Estimates, from a fitted model

For each compound: ML-estimated volume per atom [Å^3]; ML-estimated θ_D [kelvin]; ML-estimated shear modulus [GPa]; ML-estimated highest phonon frequency [cm⁻¹]
Si7Ru 15.4 592 85 468
NaZrI7N4F5 27 144 7.9 1010
TiHfInN 15.3 386 88 532
C6Se2O3F4 [C2/c] 14.7 186 4.80 1979
CsPrO2 20 271 35.2 430
KLa2TaP2O11 14.5 385 40.6 1143
ZrPd2 16.8 239 38.3 193
LiMo2PO9 12.9 375 27.6 1190
Cs3EuBiAs4O14 18.7 246 20.0 930
TeCd2CuO6 [P21/c, No. 14] 11.9 369 48.9 712
KBa2Br5 35 162 10.5 144
La2Li0.2Cu0.8O4 13.7 383 61 659
K2V2Sb2O [I4/mmm, No. 139] 24 207 21.9 552
Fe2Pd2N3F5 [Imma, No. 74] 13.1 309 29.8 933
CsBC4NF9 14.7 176 4.63 1839
In2MoW2O10 12.0 427 72 873
Ce3Se2As6 24 253 38.2 228
SbH6C3NCl2O2 12.7 230 7.2 3062
CaNa3NO5 12.5 414 24.6 1201
Mn9Tl6PbS13 23 208 20.3 339
Fe3BiAs2H6O14 10.4 402 35.6 2144
Y5Zn2Te2 26 256 36.8 209
K2CrH8OF11 11.5 301 10.4 2063
B2CoDy 11.7 524 107 728
Al0.2Ga0.8V4S8 17.3 402 45.1 459
YNaSe2 25 267 26.3 201
RbPrP4O12 13.9 394 28.1 1223
InSi4Os 16.2 426 82 452
CaH2Zr2O4 12.0 514 67 1322
FeIn2 [I4/mcm, No. 140] 18.8 258 37.9 208
V2Te3 23 215 29.7 254
Tm3Ta3Si3Ni2Ge2 16.9 344 82 413